formula  space group  theory  remark  result
As9Sb21Se70 glass  -  ML-r²SCAN+rVV10  a learned potential made the glass  formation energy E_f -0.07 eV per atom
As15Ga18S38Se29 glass  -  ML-r²SCAN+D3  a learned potential made the glass  energy of formation -0.28 eV per atom
orthorhombic ordered Ba0.375Sr0.625  No. 65  ML-r2SCAN meta-GGA  -  shear modulus G 5.8 GPa
In0.875Ga0.125As0.75Sb0.25/indium arsenide interface (substrate: InAs0.6875Sb0.3125(001))  -  ML-HSE06 with spin–orbit coupling  this method failed a lab check  conduction band offset ΔEc (positive if lower in the first layer) -0.06 eV